Machine-learning estimates for materials that may not exist (not calculations):

We ran ML-r2SCAN on the (210) surface of BaCu2O2 (Pnma) and found that its ionisation energy is 3.60 eV.
When the (010) facet of Mo5O14Cl2 (Cm, #8) is calculated with ML-r2SCAN, the surface energy γ is 0.18 J/m^2.
We ran ML-HSE06 on Ca3Hf2O7 (Cmcm, #63) and found that its predicted band-gap energy is 5.51 eV.
We ran ML-r2SCAN+rVV10 with HSE06 band edges on I41md NbP(001) on P42/mnm MgSb2O6(101) (remark: this method failed a lab check) and found that its electron Schottky barrier is -0.13 eV.